At the ML-r2SCAN+rVV10 level, TeO2(101) on a Li2S(110) substrate (remark: this method failed a lab check) shows a separation work of 0.77 J/m^2.
At the ML-r2SCAN+rVV10 level, Fd-3m ZnGa2O4(111) on R-3c AlF3(10-14) (remark: this method failed a lab check) shows a separation work of 1.51 J/m^2.
At the ML-r2SCAN+rVV10 level, BeAl2O4(010) on a RbHoSe2(10-14) substrate (remark: this method failed a lab check) shows a separation work of 0.87 J/m^2.
According to ML-r2SCAN+rVV10, SrBi2O4(100) on a Cs2TeBr6(100) substrate (remark: this method failed a lab check) has a separation work of 0.16 J/m^2.
At the ML-r2SCAN+rVV10 level, CuAl(11-2) on a NaCl(100) substrate (remark: this method failed a lab check) shows a separation work of 0.40 J/m^2.
According to ML-r2SCAN+rVV10, R-3 CaPdF6(11-20) on Cmcm FeAl6(111) (remark: this method failed a lab check) has a separation work of 5.38 J/m^2.
According to ML-r2SCAN+rVV10, PtCoO2(0001) on a DyH2(111) substrate (remark: this method failed a lab check) has a separation work of 4.88 J/m^2.
According to ML-r2SCAN+rVV10, Pnma BiCuS2(001) on C2/c Y2SiO5(20-1) (remark: this method failed a lab check) has a separation work of 0.74 J/m^2.